Every entry in this file is a machine-learned estimate of what the listed functional would return, not a calculated or measured result. Some random noise has been added.

In this work, the pair binding energy (energy of the isolated neutral defects minus that of the neutral pair) for the first-neighbour pair formed by a vacant Se site and the Ti adatom in monolayer MoSe2 at the ML-HSE06 level is 2.89 eV.
Next is one Mn atom in place of a host Si atom paired with the B interstitial at nearest-neighbour distance in SiGe, ordered as zinc blende (the real alloy is random), where ML-HSE06 puts the defect binding energy (pair and separate parts all uncharged, positive means bound) at 3.10 eV.
With ML-r2SCAN+rVV10, the relaxed work of separation for a layer of La(111) on a substrate of rock salt-type HfC(001) with O at 0.86 monolayer coverage sandwiched between them (remark: this method has passed no lab check, and failed one on pairs that react) is about 1.44 J/m².
[ML-HSE06] The neutral-state binding energy for SiGe with As occupying one Si site sitting right next to an interstitial Al atom is about 0.5 eV.
Evaluating the relaxed separation work for an overlayer of Ir(001) on LiYF4(112) (scheelite structure) with an amount of P equivalent to 1/2 ML at the buried interface (remark: not checked against measurements) with ML-r2SCAN gives 0.1 J/m2.
For reference, the ML-r2SCAN interfacial dopant segregation energy for the amorphous Al0.6Ti0.4O1.7/Si(001) interface with the C_i defect (remark: an idealized interface; a learned potential made the glass) is -1.05 eV.
Next is the TiN(001)-on-Al2O3(0001) (corundum structure) interface carrying Mn at 3.1 atoms per nm² (remark: this method failed a lab check: a work of adhesion's change between two substrates), where ML-r2SCAN+rVV10 puts the work of separation at about 1.5 J/m2.
The ML-r2SCAN data give the relaxed separation work (lower of the values for leaving the impurity on the film or on the substrate) for the La(111)/Al-ended 312 MAX-type Ti3AlC2(0001) boundary decorated with O at 3.8 atoms per nm² (remark: not checked against measurements) as about 1.35 J/m².
For a system consisting of the N interstitial at an interface site in the Y2Au/Ge(001) stack (remark: an idealized interface), the ML-r2SCAN segregation energy (final minus initial energy as the dopant leaves the semiconductor interior for the best interface site) is -4.0 eV.
Method: ML-r2SCAN+rVV10; property: work of adhesion (energy per area to part the interface into relaxed surfaces, leaving the impurity where the energy is lower); structure: an interface holding a sheet density of 2.8e14 P atoms per cm² between Pb(111) and Al-ended 211 MAX-type Ti2AlC(0001) (remark: this method has passed no lab check, and failed one on pairs that react); value: 0.94 J/m².
What does ML-HSE06 give for the binding energy of anatase TiO2 containing substitutional Ru on the Ti site and the Cl interstitial as nearest neighbours (remark: all defects neutral)? about 1.37 eV.
The predicted interstitial trapping energy for a single vanadium interstitial trapped by a complex of one vacancy and four Bi on adjoining lattice sites in silicon (remark: all defects neutral), using ML-HSE06, is about 0.6 eV.
System: the Pd(111)/delafossite-type PtCoO2(11-20) interface after the addition of Zr impurities at 1.3e15 cm⁻² (remark: not checked against measurements); functional: ML-r2SCAN; relaxed interfacial work of separation: about 4.4 J/m².
Based on ML-r2SCAN, the dopant segregation energy (positive if the dopant prefers the semiconductor interior to every interface site) for Al at an interstitial site in the interfacial region of ZrCu5/Si(111) (remark: an idealized interface) is estimated at -2.8 eV.
